AlPO<sub>3</sub>? ML-estimated high-frequency relative permittivity is 2.80.
LiNb<sub>3</sub>W<sub>2</sub>O<sub>12</sub> possesses an ML-estimated band gap energy of 1.7 electron-volts.
// Fe3Sn4F22: ML-estimated energy of formation is -2.60 eV/atom
Table 1. Selected properties of Li<sub>2</sub>KSb. ML-estimated low-frequency dielectric constant: 11
Students should remember that Y4FeAl13 has an ML-estimated characteristic Debye temperature of 400 kelvin.
Slide 4: Bi<sub>12</sub>Ru<sub>4</sub>Sr at a glance
ML-estimated highest Raman-active frequency: 193 cm⁻¹
Meanwhile, the ML-estimated mean atomic volume of Al<sub>2</sub>Bi<sub>9</sub>Si<sub>4</sub>HO<sub>24</sub> is 13.23 Å³/atom.
Yes — the room-temperature ML-estimated thermal conductivity κ of Cu8SnS6 is 0.63 W/mK.